All values below are estimates from a machine-learned model of what the named method would give, not calculations or measurements. Some random noise has been added.

The ML-estimated DFT-r2SCAN result for the relaxed separation work of the Ir (111)/YF<sub>3</sub> (111) (β-YF3 type) boundary decorated with fluorine at an areal density of 4.2 nm^-2 (remark: not checked against measurements) is 0.7 J/m^2.
For the impurity-modified work of separation for Co (0001) bonded to HfO<sub>2</sub> (001) (tetragonal zirconia structure) with nitrogen at a dose of 9.4e14 cm^-2 in between (remark: not checked against measurements), the ML-estimated DFT-r2SCAN value is about 0.6 J/m^2.
The short answer is that the ML-estimated r2SCAN+rVV10 relaxed film-substrate work of separation for the interface between Os (0001) and ZrO2-terminated BaZrO<sub>3</sub> (001) (cubic perovskite type) containing 5.7e14 atoms/cm² of titanium (remark: this method failed a lab check: a work of adhesion's change between two substrates) is 2.83 J/m^2.
The relaxed separation work (lower of the values for leaving the impurity on the film or on the substrate) obtained with ML-estimated DFT-r2SCAN for the CuPd (110)/Mo<sub>2</sub>N (001) (anti-anatase type) interface with an amount of magnesium equivalent to 1/2 ML (remark: not checked against measurements) is about 2.4 J/m^2.
ML-estimated DFT-r2SCAN puts the relaxed interfacial work of separation for Sb (0001) on CoSi<sub>2</sub> (110) (fluorite type) with carbon impurities at 1.3e15 cm⁻² where the two meet (remark: not checked against measurements) at 0.19 J/m^2.
The ML-estimated DFT-r2SCAN number for the film-substrate work of separation (including relaxation, with the impurity remaining on the surface where it is more stable) of Rh (111) bonded to La<sub>2</sub>SiO<sub>5</sub> (100) (X1 oxyorthosilicate type) with 1/2 ML of carbon in between (remark: not checked against measurements) is 0.8 J/m^2.
The ML-estimated DFT-r2SCAN data give the relaxed separation work (lower of the values for leaving the impurity on the film or on the substrate) for the Sc (0001)/W<sub>2</sub>C (111) (ζ-Fe2N type) interface with 8.8e14 phosphorus atoms per square centimetre (remark: not checked against measurements) as about 3.2 J/m^2.
What does ML-estimated DFT-r2SCAN give for the interfacial work of separation of the Cu (111)-on-B-terminated TaB<sub>2</sub> (0001) (aluminium diboride type) interface carrying magnesium at 0.46 monolayer coverage (remark: not checked against measurements)? about 2.06 J/m^2.
The ML-estimated DFT-r2SCAN number for the work of adhesion (energy per area to part the interface into relaxed surfaces, leaving the impurity where the energy is lower) of an interface holding boron at a coverage of 1/3 ML between Sn (100) and LiTaO<sub>3</sub> (10-10) (lithium niobate type) (remark: not checked against measurements) is 0.1 J/m^2.
For reference, the ML-estimated DFT-r2SCAN separation energy per unit area (after relaxation, impurity kept on the side that minimizes the energy) for the TiN (001)/VB (111) (CrB type) interface with an amount of oxygen equivalent to 0.38 ML (remark: not checked against measurements) is 0.57 J/m^2.
Next is Zn (0001) deposited over fluorine impurities at 4.9e14 cm⁻² on TaB (111) (CrB type) (remark: this method has passed no lab check, and failed one on pairs that react), where ML-estimated r2SCAN+rVV10 puts the work of separation (relaxed separated slabs minus the joined interface, per unit area, with the impurity on its preferred side) at 1.3 J/m^2.
Q: What is the ML-estimated r2SCAN+rVV10 relaxed work of separation (impurity left on the energetically preferred surface) for the interface between Ni (111) and Y<sub>2</sub>SiO<sub>5</sub> (-111) (X2 oxyorthosilicate type) containing 7.9 atoms of zirconium per square nanometre (remark: this method failed a lab check: a work of adhesion's change between two substrates)? A: about 1.9 J/m^2.
Here the relaxed separation work for the interface between TiAl (101) and Ti<sub>2</sub>N (101) (anti-rutile type) containing boron at 0.19 monolayer coverage (remark: this method has passed no lab check, and failed one on pairs that react) is given by ML-estimated r2SCAN+rVV10 as 3.8 J/m^2.
Modelling the Pt (001)/TeO<sub>2</sub> (101) (paratellurite type) interface after the addition of 8.5 atoms of boron per square nanometre (remark: not checked against measurements) with ML-estimated DFT-r2SCAN, one finds that the relaxed separation work (lower of the values for leaving the impurity on the film or on the substrate) is about 1.4 J/m^2.
The ML-estimated DFT-r2SCAN result for the interfacial work of separation (both surfaces relaxed, impurity retained by the one that binds it more strongly) of the Mo (110)-on-LiF (001) (rock salt type) interface carrying an amount of phosphorus equivalent to 0.56 ML (remark: not checked against measurements) is 0.1 J/m^2.
